Estimated by a model fitted to DFT

ML-predicted HSE06 gives a Be_C substitution beside substitutional B on the C sublattice in 4H-SiC (remark: shallow levels aren't counted) a charge transition level (0/-1) below the conduction band minimum of 2.1 eV.